{"compound": "Cu4Sn3Sb", "space_group": "No. 194", "method": "ML-r²SCAN+rVV10", "predicted energy band gap [eV]": 0.00}
{"compound": "VPd2Au5", "space_group": "Pbam", "system": "(021) surface", "method": "an ML model of the study of adsorption in HSE06 (starting from r²SCAN's structures)", "DFT-HSE06 adsorption energy of atomic hydrogen [eV]": -0.23}